# ML estimates for possibly hypothetical materials

Calculations on Pt₃Ca in contact with a-HfO₂ with ML-r2SCAN meta-GGA (remark: a learned potential made the glass) yield a work of separation with slabs frozen at the interface geometry of 2.4 J/m2.

With ML-r²SCAN+rVV10 with HSE06 band edges, we obtain for B on Ge's site in SnGe7Te8 in R3m (in the growth that favours it most) (remark: further charges may be stable) a ΔH_f (E_F = E_VBM + E_g/2) of 1.5 eV.

Calculations on the point defect O_As in PtAs₂ in Pa3̄ (optimal growth conditions for forming the defect) with ML-r²SCAN with HSE06 band edges (remark: further charges may be stable) yield a ΔH_f (E_F = E_VBM + E_g/2) of 1.5 eV.

Calculations on the interface of GaP₀.₈₇₅As₀.₁₂₅ with ZnTe₀.₀₆₂₅S₀.₉₃₇₅ (substrate: Zn₀.₉₃₇₅Cd₀.₀₆₂₅S(001)) with ML-HSE06 with spin–orbit coupling (remark: this method failed a lab check) yield a hole barrier from the first layer into the second layer of 0.8 eV.

Calculations on CsNa₂TaP₈ in P4/nnc with ML-r²SCAN+rVV10 yield a shear elastic modulus of 10 GPa.

With ML-r2SCAN meta-GGA, we obtain for Ta₁₆AlSi₃₁ in C2 a predicted electronic band gap of 0.0 eV.

Calculations on the interface of β-AlGaO₃ with β-AlGa₀.₅In₀.₅O₃ (substrate: β-Al₀.₇₅Ga₁.₂₅O₃(010)) with an ML model of a dielectric-dependent hybrid with spin–orbit coupling (remark: this method failed a lab check) yield an electron barrier from the first layer into the second layer of -1.2 eV.

With ML-r²SCAN+rVV10 with HSE06 band edges, we obtain for F4̄3m BeS (111)B/4H SiC (101̄0) a hole barrier from the film into the substrate of -0.8 eV.

With ML-r2SCAN meta-GGA, we obtain for Sc12C5S in C2/m a compression modulus of 79 GPa.

Calculations on the ZnTaS₃ bilayer with ML-r²SCAN+rVV10 (remark: this method failed a lab check) yield a reversible work of separation per unit interface area of 0.34 J/m2.

Calculations on BaMnSc₂S₅ in P1̄ (300 K) with ML-r2SCAN meta-GGA yield a κ_L (isotopically pure) of 1.8 W/(m·K).

With ML-r2SCAN meta-GGA, we obtain for SnTiRuIr in F4̄3m a ΔH_f of -0.5 eV/atom.

Calculations on CdZn₃Te₄ in Pmn2₁ with ML-r2SCAN meta-GGA yield a r2SCAN electronic dielectric constant of 7.6.

With ML-r2SCAN meta-GGA, we obtain for amorphous GeO₂-TiO₂ (45 mol% TiO₂, balance GeO₂) (remark: a learned potential made the glass) a ΔE_form of -2.5 eV/atom.

Calculations on the Pm3̄m TaIr₃ (110)/C2/m Ga₂O₃ (100) interface with ML-r²SCAN+rVV10 (remark: this method failed a lab check) yield a work of separation (WoS) of 1.8 J/m2.

Calculations on Al0.1875Ga0.8125As/Al0.375Ga0.625As0.0625P0.9375 on AlAs0.4375P0.5625(001) with ML-HSE06 with spin–orbit coupling (remark: this method failed a lab check) yield an electron barrier from the first layer into the second layer of -0.2 eV.

With ML-r²SCAN+rVV10 with HSE06 band edges, we obtain for P6₃/mmc Os (0001)/P4/nmm CaHBr (001) (remark: this method failed a lab check) a Schottky barrier height for electrons of 1.8 eV.

Calculations on V3MnO6 in C2 with ML-HSE06 hybrid DFT yield a predicted electronic band gap of 1.7 eV.

Calculations on Na3Zr2CdSbO9 in P-1 with ML-r2SCAN meta-GGA yield a shear elastic modulus of 58 GPa.

Calculations on InZr2S4 in Imm2 with ML-r2SCAN meta-GGA yield a bare plasma frequency ω_pl of 2.5 eV.

Calculations on Rh (111) deposited on CaF₂ (110) (fluorite structure) with ML-r²SCAN+rVV10 (remark: this method failed a lab check) yield an interfacial cleavage energy of 0.6 J/m2.

Calculations on the (010) surface of Hf(SeO3)2 in P21/c with ML-r2SCAN meta-GGA yield a valence band maximum below the vacuum level of 7.4 eV.

With ML-r²SCAN with HSE06 band edges, we obtain for a ScAg contact on AlGaN₂ (0001̄) (remark: this method failed a lab check) a Schottky barrier height for electrons of 1.3 eV.

Calculations on Bi(0001) on BAs(110) (zinc blende structure) with ML-r²SCAN+rVV10 with HSE06 band edges yield a Schottky barrier height for electrons of 1.3 eV.

Calculations on Fe₃Au₃P₄ in Im3̄m with ML-r2SCAN meta-GGA yield a predicted electronic band gap of 0.0 eV.

Calculations on the (110) surface plane of MoFe₄Cu in F4̄3m with ML-r2SCAN meta-GGA yield a vacuum work function of 4.3 eV.

With ML-r2SCAN meta-GGA, we obtain for Sr₂AuZn in Amm2 a bare plasma frequency ω_pl of 4.1 eV.

Calculations on the point defect Vac_Nb in Nb₂Pd₃S₈ in Pbam with ML-r²SCAN+rVV10 with HSE06 band edges (remark: further charges may be stable) yield an ε(0/-) − E_v of 0.8 eV.

Calculations on I4/m Nb₅Se₄ (100)/P3̄m1 CaO₂H₂ (0001) with ML-r²SCAN+rVV10 with HSE06 band edges (remark: this method failed a lab check) yield a Schottky barrier height for electrons of 3.4 eV.

With ML-r²SCAN and r²SCAN+rVV10, we obtain for Ca2PdBr6 in P21/c an ε(0) of 8.

Calculations on PdGa on AlGaSb2(001) with ML-r2SCAN meta-GGA yield an interfacial energy of 0.6 J/m2.

Calculations on Ag(001) on ZnAl2O4(001) (spinel structure) with ML-r²SCAN+rVV10 (remark: this method failed a lab check) yield an interfacial cleavage energy of 0.7 J/m2.